ML-r2SCAN+rVV10 gives As and Sb on each other's sites in Ga2SbAs (I-42d) (charge: 0) a total energy change on exchanging the positions of two nearby atoms of 0.03 eV.

ML-r2SCAN+rVV10 predicts that Mg3 Sb3 Se11 Y6 (I4/mmm, tetragonal) has a shear modulus of 38.1 GPa.

ML-r2SCAN gives a Hf3Rh5/c-BN (001) stack an interface energy of 3.74 J m⁻².

ML-r2SCAN+rVV10 gives C18H18MgSn (P-1, triclinic) a hole effective mass mp* of 7.0 mₑ.

ML-r2SCAN+rVV10 gives Ge25As15Te36S24 glass (at.%) (remark: a learned potential made the glass) a formation energy of -0.04 eV/atom.

ML-r2SCAN predicts that Si0.67Al0.33O0.66N0.78 glass (remark: a learned potential made the glass) has an ε(0) of 7.8.

ML-r2SCAN gives As1 Te1 Y1 (Pnma, orthorhombic) a me* of 0.230 mₑ.

an ML model of a learned potential predicts that amorphous Al49Sb46Ti5 oxide has a density (d) of 3.97 g/cm3.

ML-r2SCAN predicts that Cs2 H7 P2 Pr1 (P43, tetragonal) (remark: 4f levels left out) has an estimated electronic band gap of 2.24 eV.

ML-HSE06 gives Fe1 Lu3 Np1 S6 (Cmc21, orthorhombic) an estimated electronic band gap of 1.31 eV.

ML-HSE06 + SOC predicts that the Zn0.875Cd0.125Se–In0.875Ga0.125As heterointerface on InP(001) (remark: this method failed a lab check) has a CBO (In0.875Ga0.125As − Zn0.875Cd0.125Se) of -0.67 eV.

ML-r2SCAN+rVV10 predicts that Bi1 Ca1 Cl6 Fr1 (P312, trigonal) (temperature: 300) has a mean κ_lat at 300 K with no phonon–isotope scattering (r2SCAN phonon BTE) of 0.54 W m⁻¹ K⁻¹.

ML-r2SCAN gives the crystalline Pd3Nb–a-HfSiO4 interface, with 4.5 interfacial O atoms per nm² (remark: a learned potential made the glass; this method failed a lab check) a WF_eff of 5.22 eV.

ML-HSE06 + SOC predicts that the In0.8125Ga0.1875As–Al0.5Ga0.5Sb heterointerface on In0.625Al0.375As(110) (remark: this method failed a lab check) has a VBO (In0.8125Ga0.1875As − Al0.5Ga0.5Sb) of -0.56 eV.

ML-r2SCAN+rVV10 predicts that Ba1 Be2 Se3 (Cc, monoclinic) (calculated at 300 K) has a κ_lat without phonon-isotope scattering of 2.38 W m⁻¹ K⁻¹.

ML-PBEsol predicts that Al5 Be8 Cu3 (Pm-3m, cubic) has a K0 of 119 GPa.